Learned estimates of DFT results for known or invented materials (not calculations)

Ba8Sn3Te4Pt2 [Pnma] by ML-DFT (r2SCAN) -> vibrational energy at 0 K 15.0 meV per atom
tantalum nickel antimonide Ta5Ni4Sb4 [I4/m] by ML-DFT (r2SCAN) -> vibrational energy at 0 K 29.5 meV per atom
Rb3CaTlSnF10 [P-31c] by ML-DFT (r2SCAN) -> vibrational energy at 0 K 34.8 meV per atom
PtSi2P3 [Immm] by ML-DFT (r2SCAN) -> vibrational energy at 0 K 54.3 meV per atom
TlO8 [R-3m] by ML-DFT (r2SCAN) -> vibrational energy at 0 K 62.5 meV per atom
Rb2Gd6N2Se7 [C2/m] by ML-r2SCAN+rVV10 -> vibrational energy at 0 K 29.3 meV per atom
Lu3BiAs2Pd3 [F-43m] by ML-DFT (r2SCAN) -> vibrational energy at 0 K 22.2 meV per atom
CdMnIn4Se8 [R3m] by ML-r2SCAN+rVV10 -> vibrational energy at 0 K 24.1 meV per atom
magnesium zinc beryllium sulfide MgZnBeS3 [Cc] by ML-r2SCAN+rVV10 -> vibrational energy at 0 K 52.8 meV per atom
CdCuLiGeS4 [Pc] by ML-r2SCAN+rVV10 -> vibrational energy at 0 K 41.0 meV per atom
Y2Mn5SbPb2O17 [P-3m1] by ML-r2SCAN+rVV10 -> vibrational energy at 0 K 64.6 meV per atom
SrLa2TeO8 [P-1] by ML-DFT (r2SCAN) -> vibrational energy at 0 K 59.6 meV per atom